Formula & Symmetry & Functional & Bulk modulus B0 [GPa] \\
\hline
CsIr6Te7 & R-3 & ML-r²SCAN+rVV10 & 59 \\
Tm4Bi3Te & Cmmm & ML-r²SCAN+rVV10 & 66 \\
Y2Hf3ScNb12Pd6 & P3m1 & ML-r2SCAN & 145 \\
Al₂AuIr₂Mo₂Mg & P4̄m2 & ML-r2SCAN & 207 \\
Ni₈VZr₃ & R3m & ML-r2SCAN & 183 \\
GaGe₆Sb & I4̄2m & ML-r2SCAN & 64 \\
Ga₂Rh₃W & P4/mmm & ML-r2SCAN & 244 \\
Be₃GdAs₃ & R3̄ & ML-r2SCAN & 75 \\
Sn₂Ni₃Ca₂ & R3m & ML-r2SCAN & 71 \\
ZnBe3Te4 & Pmn21 & ML-r²SCAN+rVV10 & 58 \\
OsTcHf₂ & Fm3̄m & ML-r2SCAN & 219 \\
InAg₂Sc₂ & P4/mbm & ML-r2SCAN & 85 \\
AlHfSbO6 & P42nm & ML-r2SCAN & 223 \\
LiBa4MnMo2O12 & P3m1 & ML-r²SCAN+U & 105 \\
NiGaGe & R-3m & ML-r2SCAN & 121 \\
NiBaO₃ & P6₃/mmc & ML-r2SCAN & 94 \\
ordered SnTe₀.₅S₀.₅ & R3m & ML-r²SCAN+rVV10 & 29.0 \\
CuEuTeO₆ & P3̄1c & ML-r2SCAN & 134 \\
Ca2Bi2(PO4)3Br & P1 & ML-r²SCAN+rVV10 & 63 \\
ZnBe₂P₂S₈ & R3 & ML-r2SCAN & 31.6 \\
PtGa₄Zn₃La₂ & P4̄m2 & ML-r2SCAN & 88 \\
LaFeAg2 & Amm2 & ML-r2SCAN & 69 \\
Gd₂Be₃GaSnB₃Ru₂ & P2/m & ML-r2SCAN & 137 \\
Al₂Ga₂Zn₁₃HgSe₁₆Br₈ & P4̄ & ML-r²SCAN+rVV10 & 34.5 \\
AuPd₂Ta & P6₃/mmc & ML-r2SCAN & 210 \\
AuNi₂La₄ & I4̄2d & ML-r2SCAN & 49.8 \\
BaAg2V2 & P-1 & ML-r2SCAN & 49.6 \\
BiSnPd₅ & P4/mmm & ML-r2SCAN & 138 \\
Li₃LaTe₃ & R3̄ & ML-r2SCAN & 27.5 \\
Mg4RuI3 & Pm & ML-r2SCAN & 18.8 \\
K₄SbTePt₂ & I4/mmm & ML-r²SCAN+rVV10 & 27.8 \\
TiCuLi₄Si₂O₉ & P4mm & ML-r2SCAN & 102 \\